Estimates for ideal, clean interfaces

[ML-estimated r²SCAN+rVV10] film of Hf₃Si₂ (110) [P4/mbm] on TiSi (001) [Pnma]: work of separation = 3.73 J/m²
[ML-estimated r²SCAN+rVV10] film of TiAl (101) [P4/mmm] on Nb₂GaC (0001) [P6₃/mmc]: work of separation = 4.44 J/m²
[ML-estimated r²SCAN+rVV10] film of AlB₂ (101̄2) [P6/mmm] on HoN (100) [Fm3̄m] (remark: this method failed a lab check: work of separation): work of separation = 1.86 J/m²
[ML-estimated r²SCAN+rVV10] Fd-3m Gd2Ti2O7(110) on F-43m BeS(110): work of separation = 1.1 J/m²
[ML-estimated r²SCAN+rVV10] film of TiB₂ (101̄1) [P6/mmm] on CsAu (110) [Pm3̄m] (remark: this method failed a lab check: work of separation): work of separation = 1.07 J/m²
[ML-estimated r²SCAN+rVV10] film of ZrSi₂ (001) [Cmcm] on HfTe₃ (001) [P2₁/m]: work of separation = 0.75 J/m²
[ML-estimated r²SCAN+rVV10] film of ScPd₃ (110) [Pm3̄m] on RuO₂ (100) [P4₂/mnm]: work of separation = 3.13 J/m²
[ML-estimated r²SCAN+rVV10] film of PrMg (100) [Pm3̄m] on LiPd (101̄1) [P6̄m2]: work of separation = 2.02 J/m²